Surrogate-model predictions

## Be (0001) in contact with LaScO3 (001) (orthorhombic perovskite structure)
ML-r²SCAN+rVV10 results
remark: this method failed a lab check: a work of adhesion's change between two substrates
work of separation: 1.33 J/m²

## ZnPtF6 (01-12) covered by HfO2 (010) (Pbca)
ML-r²SCAN+rVV10 results
work of separation: 1.6 J/m²

## Fm-3m Co2MnGe(111) on Pnnm InS(010)
ML-r²SCAN+rVV10 results
remark: this method failed a lab check: work of separation
work of separation: 2.5 J/m²

## Ir (111) in contact with HfSi2 (111) (C49 structure)
ML-r²SCAN+rVV10 results
remark: this method has passed no lab check, and failed one on pairs that react
work of separation: 4.54 J/m²

## AlInAs2 (100) [zincblende (110)] covered by CaAg (111)
ML-r²SCAN+rVV10 results
remark: this method failed a lab check: work of separation
work of separation: 1.29 J/m²

## Bi12GeO20 (100) covered by Pd4Se (001)
ML-r²SCAN+rVV10 results
remark: this method failed a lab check: work of separation
work of separation: 1.33 J/m²

## F-43m BAs(111)A on Pnma SrZnO2(001)
ML-r²SCAN+rVV10 results
work of separation: 2.67 J/m²

## SrF2 (110) covered by ScPt (110)
ML-r²SCAN+rVV10 results
remark: this method failed a lab check: work of separation
work of separation: 0.78 J/m²

## Ni (110) covered by LuIr2 (110)
ML-r²SCAN+rVV10 results
work of separation: 3.91 J/m²

## TiO2 (110) (P4_2/mnm) covered by Ti (0001)
ML-r²SCAN+rVV10 results
remark: this method failed a lab check: work of separation
work of separation: 3.79 J/m²

## Cs2S3 (010) covered by NbAu2 (11-20)
ML-r²SCAN+rVV10 results
remark: this method failed a lab check: work of separation
work of separation: 0.54 J/m²

## ScB2 (11-20) covered by RuO2 (101)
ML-r²SCAN+rVV10 results
work of separation: 4.26 J/m²